Estimated by a model fitted to DFT

1. 4H-SiC, (Cl_C + Sn_Si) complex: ML-estimated HSE06 binding energy E_b (Fermi energy at the conduction band edge, positive = bound) 0.38 eV
2. HfO2 [Pca21], In on Hf's site next to interstitial F: surrogate HSE06 binding energy E_b ((In_Hf-Fᵢ)²⁻ formed from In_Hf¹⁻ + Fᵢ¹⁻, positive = bound) 0.04 eV